Rough figures, taken from calculations and perturbed at random

approximate DFT-HSE06 run on FOY (R-3m, no. 166), N diffusing interstitially, rhombohedral, charge state -3 (remark: In r2SCAN a form with the displaced host atom further from the guest, or the host further rearranged, lies up to 0.5 eV below the lowest compact form; In r2SCAN the search met a form with two or more host atoms on other elements' sites, 1.3 eV under the path's top) finished: 2D migration barrier in the (0 0 1) plane = 2.38 eV
approximate DFT-HSE06 run on Al2O3 (C2/m, no. 12), vacancy-mediated Si diffusion on the Al sublattice, θ-phase, charge state -2 finished: migration barrier Em in the [0 1 0] direction = 3.65 eV
approximate DFT-r2SCAN run on N4Si3 (P63/m, no. 176), S diffusing interstitially, β-phase, charge state 0 finished: migration barrier Em in the [0 0 1] direction = 1.03 eV
approximate DFT-r2SCAN run on GeO2 (P3121, no. 152), Mg diffusing interstitially, α-quartz, charge state +2 finished: migration barrier Em in the [0 0 1] direction = 0.18 eV
approximate DFT-r2SCAN run on GaSb (F-43m, no. 216), Si diffusing interstitially, zinc-blende, charge state +2 finished: migration barrier in all three dimensions = 1.6 eV
approximate DFT-r2SCAN run on HfO2 (P21/c, no. 14), Ru diffusing interstitially, monoclinic, charge state +1, unpaired electrons: 1 finished: 2D migration barrier in the (1 0 0) plane = 2.99 eV
approximate DFT-r2SCAN run on Ir (Fm-3m), Ta migration by the vacancy mechanism, fcc, on Ir's site, paired with a vacancy of Ir finished: migration barrier in all three dimensions = 2.87 eV
approximate DFT-HSE06 run on BeO (P63mc), Hf migration by the interstitial mechanism, wurtzite, charge +2 finished: 2D migration barrier in the (0 0 1) plane = 1.95 eV
approximate DFT-r2SCAN run on AsB (F-43m, no. 216), vacancy-mediated Se diffusion on the As sublattice, zinc-blende, charge state 0 (remark: In r2SCAN the search met a form with two or more host atoms on other elements' sites, 4.9 eV under the path's top; The r2SCAN search in 64 sites also met a path whose top is at only about 6.1 eV; The program warned of unstable_filling at the lowest form or on the highest hop, so an electronic state may not be the lowest; At the highest saddle the closed shell isn't the lowest electronic state) finished: migration barrier in all three dimensions = 6.24 eV
approximate DFT-r2SCAN run on HfO4Si (I41/amd, no. 141), Au diffusing interstitially, zircon-type, charge state +1 finished: migration barrier Em in the [0 0 1] direction = 0.6 eV
approximate DFT-r2SCAN run on MgO (Fm-3m, no. 225), Al diffusing interstitially, rock-salt, charge state +3 finished: migration barrier in all three dimensions = 1.2 eV
approximate DFT-HSE06 run on GaN (P63mc, no. 186), vacancy-mediated Ca diffusion on the Ga sublattice, wurtzite, charge state -4 (remark: The guest and the vacancy have formal charges of one sign, so they may repel, and be kept together only by the definition) finished: 2D migration barrier in the (0 0 1) plane = 1.9 eV
approximate DFT-r2SCAN run on Ta (Im-3m, no. 229), vacancy-mediated Cu diffusion on the Ta sublattice, bcc finished: migration barrier in all three dimensions = 0.85 eV
approximate DFT-HSE06 run on YF3 (Pnma), Ga migration by the interstitial mechanism, orthorhombic, charge +3 finished: migration barrier Em in the [0 1 0] direction = 1.75 eV
approximate DFT-r2SCAN run on O2Sn (P42/mnm, no. 136), Cu diffusing interstitially, rutile, charge state +2, unpaired electrons: 1 finished: migration barrier Em in the [0 0 1] direction = 0.12 eV
approximate DFT-HSE06 run on BN (F-43m), Pd migration by the interstitial mechanism, zinc-blende, charge 0 finished: migration barrier in all three dimensions = 2.43 eV